At the ML-HSE06 + SOC level, In0.0625Ga0.9375As/In0.0625Al0.625Ga0.3125As on GaAs(001) (remark: this method failed a lab check) shows a conduction band offset of In0.0625Al0.625Ga0.3125As with respect to In0.0625Ga0.9375As of 0.38 eV.
At the ML-r2SCAN level, a neutral Bi vacancy in Bi2GeO5 (Cmc21) (Bi-rich) shows an energy of formation of 6.31 eV.
According to ML-r2SCAN+rVV10, Nb2 Pd2 Pt1 Rh2 Te16 (I-4, no. 82) has a predicted bandgap energy of 0.00 eV.
At the ML-r2SCAN+rVV10 level, Ac1 As1 S1 Zn1 (R3m, no. 160) shows a shear modulus of 27.8 GPa.